Estimates from a network trained on simulations:

ML-r2SCAN+rVV10 with HSE06 band edges run on 1L-SnSe on a Ga (010) electrode (remark: this method failed a lab check) finished: n-type barrier height = 0.71 eV